Compound, Theory, Remark, εs
glassy Al22.7Mg8.2Si4.3P3.9O60.8, ML-r²SCAN, a learned potential made the glass, 7.4
amorphous Ge59Sr41 oxynitride with 28% N, ML-r²SCAN, a learned potential made the glass, 12
amorphous Zn52In24Sn14W10 oxide, ML-r²SCAN, a learned potential made the glass, 16
glassy GeSbS (atomic ratio Ge:Sb:S = 31:33:36), ML-r²SCAN, a learned potential made the glass, 24
amorphous Si48P22Ge20B10 oxide, ML-r²SCAN, a learned potential made the glass, 4.5
glassy Si23.4Mg11.7B2.6O62.3, ML-r²SCAN, a learned potential made the glass, 5.6
glassy Al37.6Si2O60.4, ML-r²SCAN, a learned potential made the glass, 8
"glassy ReSiNH (atomic ratio Re:Si:N:H = 25:56:11:8, density 2.580 g/cm³)", ML-r²SCAN, a learned potential made the glass, 16